Formula & Functional & Remark & n-type barrier height [eV] \\
\hline
1L-InSe/HfTe$_{2}$ interface & ML-r2SCAN+rVV10 with HSE06 band edges & this method failed a lab check & 0.81 \\
1L-SnO/graphite interface & ML-r2SCAN+rVV10 with HSE06 band edges & this method failed a lab check & 2.38 \\